1. amorphous Si84N16 at 2.433 g/cm³: ML-r2SCAN (remark: a learned potential made the glass) static dielectric constant 16.6
2. a-Al₂O₃–HfO₂–ZrO₂ (68.1 mol% Al₂O₃, 21.8 mol% HfO₂, 10.1 mol% ZrO₂): ML-r2SCAN (remark: a learned potential made the glass) static dielectric constant 10.8
3. a-Si₀.₅₆Y₀.₂₅B₀.₁₉O₁.₀₈N₀.₄₆: ML-r2SCAN (remark: a learned potential made the glass) static dielectric constant 8.8
4. a-In₂O₃–Al₂O₃–WO₃ (53.8 mol% In₂O₃, 17.1 mol% Al₂O₃, 29.1 mol% WO₃): ML-r2SCAN (remark: a learned potential made the glass) static dielectric constant 15.0
5. a-Si₀.₅₈Zr₀.₂B₀.₁₃Al₀.₀₉O₁.₂₆N₀.₄₂: ML-r2SCAN (remark: a learned potential made the glass) static dielectric constant 7.7
6. amorphous Te86N14 oxynitride with 50% N: ML-r2SCAN (remark: a learned potential made the glass) static dielectric constant 19.9
7. a-Al₂O₃–TiO₂–La₂O₃ (50.8 mol% Al₂O₃, 46.2 mol% TiO₂, 3.1 mol% La₂O₃): ML-r2SCAN (remark: a learned potential made the glass) static dielectric constant 14.2
8. a-SiO₂–CaO–HfO₂ (41 mol% SiO₂, 32 mol% CaO, 27 mol% HfO₂): ML-r2SCAN (remark: a learned potential made the glass) static dielectric constant 10.2
9. amorphous Zr82Te12Ti6 oxide: ML-r2SCAN (remark: a learned potential made the glass) static dielectric constant 22.8
10. amorphous Zr46Si32Mo22 oxynitride with 12% N: ML-r2SCAN (remark: a learned potential made the glass) static dielectric constant 14.7
11. a-Si₁₈Se₅₂S₃₀ (at.%): ML-r2SCAN (remark: a learned potential made the glass) static dielectric constant 5.76
12. a-HfO₂–Nb₂O₅–Al₂O₃ (88.3 mol% HfO₂, 7.3 mol% Nb₂O₅, 4.5 mol% Al₂O₃): ML-r2SCAN (remark: a learned potential made the glass) static dielectric constant 19.1
13. a-La₂O₃–ZrO₂–B₂O₃–K₂O (27 mol% La₂O₃, 54 mol% ZrO₂, 10.2 mol% B₂O₃, 8.8 mol% K₂O): ML-r2SCAN (remark: a learned potential made the glass) static dielectric constant 19.6
14. a-La₀.₉₅Sc₀.₀₅O₁.₁₉N₀.₂₁: ML-r2SCAN (remark: a learned potential made the glass) static dielectric constant 27.1
15. a-Ag₂₂As₄₈Sb₁₉S₁₁ (at.%): ML-r2SCAN (remark: a learned potential made the glass) static dielectric constant 28.1
16. a-In₂O₃–GeO₂–HfO₂ (65.3 mol% In₂O₃, 28.1 mol% GeO₂, 6.6 mol% HfO₂): ML-r2SCAN (remark: a learned potential made the glass) static dielectric constant 15.2
17. a-Si₀.₇₉Y₀.₂₁O₀.₇₆N₀.₇₆: ML-r2SCAN (remark: a learned potential made the glass) static dielectric constant 9.5
18. a-La₂O₃–HfO₂–TeO₂ (29.9 mol% La₂O₃, 58.4 mol% HfO₂, 11.7 mol% TeO₂): ML-r2SCAN (remark: a learned potential made the glass) static dielectric constant 21.4
19. amorphous La82Zr18 oxynitride with 33% N: ML-r2SCAN (remark: a learned potential made the glass) static dielectric constant 27.9
20. amorphous Ge44As13Bi6Se37: ML-r2SCAN (remark: a learned potential made the glass) static dielectric constant 21.2
21. a-Ge₂₇As₅Te₄₁Se₂₇ (at.%): ML-r2SCAN (remark: a learned potential made the glass) static dielectric constant 17.0
22. amorphous In67W24Zr9 oxide: ML-r2SCAN (remark: a learned potential made the glass) static dielectric constant 16.9
23. a-HfO₂–SrO–Sc₂O₃ (54.1 mol% HfO₂, 43.9 mol% SrO, 2 mol% Sc₂O₃): ML-r2SCAN (remark: a learned potential made the glass) static dielectric constant 15.4
24. a-Ga₂O₃–SiO₂ (57.5 mol% Ga₂O₃, 42.5 mol% SiO₂): ML-r2SCAN (remark: a learned potential made the glass) static dielectric constant 8.7